crystal; space group; theory; heat of formation [eV/atom]
ZnSrSe2; P4/mmm, no. 123; ML-r2SCAN+rVV10; -1.33
Rb4K4Cs8PoS; P2/m, no. 10; ML-r2SCAN; -0.35
Mn2LiP5O16; Pc, no. 7; ML-r2SCAN+U; -2.38
SbBS3; Pnma, no. 62; ML-HSE06+D3; -0.38